These calculated values have been blurred a little, so none is exact

With approximate HSE, we obtain for the Oᵢ–Si_{Hf} pair in ordered Hf₀.₅Zr₀.₅O₂ [Pc, monoclinic] (compositionally ordered alloy) (remark: some electrons of Si_Hf–O_i(-4) may be the host's own; Si_Hf–O_i(-4) may not be converged) a trap level E_t − E_v (2-/4-) of 5.12 eV.

Calculations on Pd migration by the interstitial mechanism in LaAlO3 [R-3c] (rhombohedral, charge +2) with approximate r²SCAN yield a 3D migration energy barrier E_m of 3.47 eV.

Calculations on Ca on Al's site next to S on N's site in wurtzite AlN [P63mc] with approximate HSE yield a binding energy of the complex (energy released on pairing) for Fermi level at the conduction band minimum of 0.19 eV.

With approximate HSE, we obtain for the Se_{Si}–Sb_{Si} pair in Si (silicon) a binding energy of the complex (energy released on pairing) for (Sb_{Si}–Se_{Si})• formed from Sb_{Si}• + Se_{Si}× of 0.56 eV.

Calculations on Li on Ga's site next to a vacancy of O in β-Ga2O3 [C2/m] with approximate HSE yield a binding energy of the complex (energy released on pairing) for neutral pair from neutral constituents of 4.95 eV.

With approximate HSE, we obtain for B on Si's site next to Ga on Si's site in zinc-blende SiGe [F-43m] (an ordered alloy) (remark: B_Si–Ga_Si(-2) can rearrange into a lower defect; B_Si(-1) can rearrange into a lower defect) a binding energy of the complex (energy released on pairing) for (B_{Si}–Ga_{Si})′′ formed from B_{Si}′ + Ga_{Si}′ of -0.23 eV.

With approximate r²SCAN, we obtain for W interstitial migration in ZnTe (zinc telluride) (q=0, unpaired electrons: 4) (remark: The search reached its limit of time before it had tried every likely hop, so a lower path is likelier than usual) a 3D migration energy barrier E_m of 0.83 eV.

Calculations on Ga on Ti's site next to Ga on Ti's site in rutile TiO2 [P42/mnm] with approximate HSE (remark: sensitive to the host's soft mode; Ga_Ti–Ga_Ti can rearrange into a lower defect) yield a binding energy of the complex (energy released on pairing) for (Ga_{Ti}–Ga_{Ti})× formed from Ga_{Ti}× + Ga_{Ti}× of 0.45 eV.

With approximate HSE, we obtain for the Cᵢ–Ge_{C} pair in C (carbon) [Fd3̄m, cubic] a binding energy of the complex (energy released on pairing) for neutral pair from neutral constituents of 1.29 eV.

With approximate HSE, we obtain for the W_{Hf}–Sn_{Hf} pair in monoclinic hafnium oxide [P2₁/c, monoclinic] a trap depth E_c − E_t (0/2-) of 1.45 eV.

With approximate r²SCAN, we obtain for In interstitial migration in AlAs (aluminum arsenide) (q=+1) a 3D migration energy barrier E_m of 1 eV.

With approximate HSE, we obtain for the P_{Si}–B_{C} pair in 3C-silicon carbide a binding energy of the complex (energy released on pairing) for Fermi level at the valence band maximum of 0.68 eV.

With approximate HSE, we obtain for the Zr_{Al}–La_{Al} pair in α-alumina [R3̄c, rhombohedral] (remark: some electrons of La_Al–Zr_Al(-2) may be the host's own) a binding energy of the complex (energy released on pairing) for (La_{Al}–Zr_{Al})′′ formed from La_{Al}× + Zr_{Al}′ + e⁻ of 0.75 eV.

Calculations on Be on Ga's site next to a vacancy of Ga in CuAu-I ordered InGaAs2 [P-4m2] (an ordered alloy) with approximate HSE (remark: Be_Ga–v_Ga(0) can rearrange into a lower defect; the host may rearrange around Be_Ga–v_Ga(0); Be_Ga–v_Ga(-1) can rearrange into a lower defect; Be_Ga–v_Ga can rearrange into a lower defect) yield an acceptor ionization energy (0/-) of 0.16 eV.

With approximate HSE, we obtain for Mo on W's site next to a vacancy of W in 2H-WSe2 [P63/mmc] an acceptor ionization energy (0/-) of 0.65 eV.

With approximate HSE, we obtain for the O_{N}–Mg_{Si} pair in β-silicon nitride a binding energy of the complex (energy released on pairing) for (Mg_{Si}–O_{N})• formed from Mg_{Si}× + O_{N}• of 0.9 eV.